ML estimates for materials that may not exist (not calculations):

crystalline Ta3Lu on amorphous HfO2 / ML-r²SCAN (remark: a learned potential made the glass) / unrelaxed work of separation: 3.8 J/m²
amorphous HfO2–Mo3Sn interface, with 4.5 O/nm² at the interface / ML-r²SCAN (remark: a learned potential made the glass) / unrelaxed work of separation: 2.4 J/m²
crystalline ScFe on amorphous ZrO2 with 2 O/nm² between them / ML-r²SCAN (remark: a learned potential made the glass) / unrelaxed work of separation: 4.6 J/m²
amorphous HfO2–Co3Zr interface / ML-r²SCAN (remark: a learned potential made the glass) / unrelaxed work of separation: 3.0 J/m²
amorphous SiO2–Co3Ti interface / ML-r²SCAN (remark: a learned potential made the glass) / unrelaxed work of separation: 1.7 J/m²
amorphous Al2O3–NbIn interface / ML-r²SCAN (remark: a learned potential made the glass) / unrelaxed work of separation: 0.6 J/m²
CaRe on amorphous HfO2 / ML-r²SCAN (remark: a learned potential made the glass) / unrelaxed work of separation: 2.8 J/m²
amorphous Al2O3–crystalline HfAlC2 interface, with 4.5 O/nm² at the interface / ML-r²SCAN (remark: a learned potential made the glass) / unrelaxed work of separation: 2.6 J/m²
amorphous HfO2–crystalline AlOs interface / ML-r²SCAN (remark: a learned potential made the glass) / unrelaxed work of separation: 2.7 J/m²
amorphous ZrO2–Mo3Ca interface / ML-r²SCAN (remark: a learned potential made the glass) / unrelaxed work of separation: 2.9 J/m²
amorphous HfO2–Tl3La interface, with 2 O/nm² at the interface / ML-r²SCAN (remark: a learned potential made the glass) / unrelaxed work of separation: 2.6 J/m²
amorphous HfO2–Ti3Sb interface / ML-r²SCAN (remark: a learned potential made the glass) / unrelaxed work of separation: 2.3 J/m²
amorphous HfO2–Ru3W interface, with 7 O/nm² at the interface / ML-r²SCAN (remark: a learned potential made the glass) / unrelaxed work of separation: 2.3 J/m²
amorphous Al2O3–crystalline V3AlN4 interface / ML-r²SCAN (remark: a learned potential made the glass) / unrelaxed work of separation: 1.4 J/m²
ScZn on amorphous SiO2 / ML-r²SCAN (remark: a learned potential made the glass) / unrelaxed work of separation: 2.5 J/m²
Au3Ta on amorphous ZrO2 with 7 O/nm² between them / ML-r²SCAN (remark: a learned potential made the glass) / unrelaxed work of separation: 3.4 J/m²